A fitted model's guesses for known or invented materials.

ML-DFT (r2SCAN) predicts that Sc3RuZn4 in P4/mmm, tetragonal has a plasma frequency of 3.73 eV.
ML-r2SCAN+rVV10 predicts that amorphous 64.7SiO2-9.4B2O3-17.6TiO2-8.2Al2O3 (mol%) (remark: a learned potential made the glass) has an elastic modulus of 61 GPa.
ML-hybrid DFT (HSE06) predicts that amorphous Si66Al29Y5 oxynitride with 13% N (remark: a learned potential made the glass) has a predicted E_g including tail states of 4.97 eV.
ML-r2SCAN and r2SCAN+rVV10 predicts that Cu2NbO4F in P2_1/c, monoclinic has an electronic part of the relative permittivity (ε_el) of 5.29.
ML-r2SCAN+rVV10 predicts that the Os(0001)/ML HfSe2 contact has an energy per unit area to separate the interface into unrelaxed slabs of 1.22 J m-2.
ML-r2SCAN+rVV10 with HSE06 band edges predicts that the TaN(100)/ML α-In2Se3 (tetrahedral In down) contact (remark: this method failed a lab check) has a barrier height Φ_Bn of 0.15 eV.
ML-DFT (r2SCAN) gives Pt3V on top of amorphous HfO2, with 2 interfacial O atoms per nm² (remark: a learned potential made the glass) a work per unit area to separate the interface without relaxation of 2.66 J m-2.
ML-DFT (r2SCAN) predicts that Ca8Pd3Ag2 in Cmmm, orthorhombic has a plasma frequency of 3.03 eV.
ML-r2SCAN with HSE06 band edges gives Pt2Ga3/GaAs(001) (remark: this method failed a lab check) a barrier height Φ_Bn of 0.74 eV.
ML-r2SCAN+rVV10 predicts that amorphous Ta19S53Se28 (remark: a learned potential made the glass) has a ΔE_form of -0.52 eV per atom.
ML-r2SCAN+rVV10 predicts that C22H24N2O18 in P-1, triclinic has a ΔH_f of -0.62 eV per atom.
ML-DFT (r2SCAN) predicts that the Rh(Hg) alloy at 550 K has an intergranular segregation free energy of -0.72 eV.
ML-DFT (r2SCAN) predicts that Sr2ScTaS6 in P1, triclinic has an electron band mass of 0.67 m₀.
ML-HSE06 + spin-orbit coupling predicts that Si0.1875Ge0.6875Sn0.125/Si0.90625Sn0.09375 on InP(110) (remark: this method failed a lab check) has an E_c(Si0.90625Sn0.09375) - E_c(Si0.1875Ge0.6875Sn0.125) of -0.13 eV.
an ML model of a dielectric-dependent hybrid + spin-orbit coupling gives an AgSbO3/KNb0.5Ta0.5O3 heterostructure on a (001) KTaO3 substrate (remark: this method failed a lab check) an E_v(AgSbO3) - E_v(KTa0.5Nb0.5O3) of 0.68 eV.
ML-r2SCAN+U predicts that Ti2TaO5(OH) in P21/c has a K_0 of 172 GPa.
ML-r2SCAN with HSE06's shift predicts that amorphous Cu36Zr33Si31 oxide (remark: a learned potential made the glass; this method failed a lab check) has a predicted E_g (Tauc) of 4.50 eV.
ML-LAK predicts that Sr7Be14Te3As16 in I4/mmm has a predicted band-gap energy of 0.00 eV.
ML-DFT (r2SCAN) predicts that Ge0.44Te0.17Se0.39 glass (remark: a learned potential made the glass) has a low-frequency dielectric constant of 19.9.
ML-DFT (r2SCAN) predicts that a neutral O vacancy in niobium pentoxide in C2/c, monoclinic (under oxygen-rich conditions) has a formation enthalpy of 5.19 eV.
ML-DFT (r2SCAN) predicts that Li11RhGa4 in P-43m, cubic has a ΔH_f of -0.28 eV per atom.
ML-HSE06 + spin-orbit coupling gives an In0.0625Al0.75Ga0.1875Sb/Al0.875In0.125Sb heterostructure on a (001) InAs substrate (remark: this method failed a lab check) an E_c(In0.125Al0.875Sb) - E_c(In0.0625Al0.75Ga0.1875Sb) of -0.02 eV.
ML-r2SCAN with hybrid band edges gives amorphous Dy0.6Hf0.4O1.7 on monolayer MoS2 (remark: a learned potential made the glass; this method failed a lab check; 4f levels left out) a ΔE_c (Dy0.6Hf0.4O1.7 minus MoS2) of 3.24 eV.
ML-DFT (r2SCAN) predicts that amorphous Si38Y33P29 oxynitride with 15% N (remark: a learned potential made the glass) has a low-frequency dielectric constant of 8.9.